{"compound": "DyKF4", "space_group": "No. 123", "system": "substitutional vanadium impurity at the dysprosium site", "method": "ML-r2SCAN with HSE06 band edges", "remark": "further charges may be stable; 4f levels left out", "transition level above valence band (+1/0) [eV]": 3.62}
{"compound": "Ga6Zn5MnTi27Zr", "space_group": "No. 6", "system": "(310)-oriented surface", "method": "an ML model of the study of adsorption in HSE06 (starting from r2SCAN's structures)", "adsorption energy of H by HSE06 [eV]": -1.37}